# Output of a DFT surrogate for known or invented materials

melt-quenched amorphous Ba$_{0.44}$Hf$_{0.38}$Ta$_{0.18}$O$_{1.65}$
functional: ML-r²SCAN+rVV10
remark: a learned potential made the glass
material density: 7.03 g/cm^3

melt-quenched amorphous Sn$_{0.48}$Ge$_{0.46}$W$_{0.06}$O$_{2.06}$
functional: ML-r²SCAN+rVV10
remark: a learned potential made the glass
material density: 5.40 g/cm^3

melt-quenched amorphous Ge$_{0.25}$Te$_{0.12}$Se$_{0.35}$S$_{0.28}$
functional: ML-r²SCAN+rVV10
remark: a learned potential made the glass
material density: 3.79 g/cm^3

melt-quenched amorphous Mg$_{0.58}$Sn$_{0.31}$Zn$_{0.11}$O$_{1.31}$
functional: ML-r²SCAN+rVV10
remark: a learned potential made the glass
material density: 4.81 g/cm^3

melt-quenched amorphous W$_{0.62}$B$_{0.28}$N$_{0.1}$
functional: ML-r2SCAN
remark: a learned potential made the glass
material density: 15.88 g/cm^3

melt-quenched amorphous Hf$_{0.64}$Zn$_{0.29}$Si$_{0.07}$O$_{1.71}$
functional: ML-r²SCAN+rVV10
remark: a learned potential made the glass
material density: 8.17 g/cm^3

amorphous B35Hf26Sc25Si14 oxynitride with 51% N
functional: ML-r²SCAN+rVV10
remark: a learned potential made the glass
material density: 5.08 g/cm^3

melt-quenched amorphous Zn$_{0.45}$Ge$_{0.35}$W$_{0.2}$O$_{1.75}$
functional: ML-r²SCAN+rVV10
remark: a learned potential made the glass
material density: 5.35 g/cm^3